Predictions of a model fitted to DFT for real and hypothetical materials

With ML-r2SCAN+rVV10, we obtain for Nb12PtGa3 (Pmmm) a G of 75 GPa.

Calculations on a TlSiF₅(301) slab (Imm2, orthorhombic) with ML-DFT-r2SCAN yield an ionization energy of 8.33 eV.

Calculations on melt-quenched amorphous SiO₂–Y₂O₃–B₂O₃ (78.8 mol% SiO₂, 17.6 mol% Y₂O₃, 3.6 mol% B₂O₃) with ML-r2SCAN+rVV10 (remark: a learned potential made the glass) yield a density ρ of 3.19 g/cc.

With ML-r2SCAN with HSE06's shift, we obtain for melt-quenched amorphous Si₁₆P₁₃C₁₇S₅₄ (at.%) (remark: a learned potential made the glass; this method failed a lab check) an estimated Tauc band gap of 2.79 eV.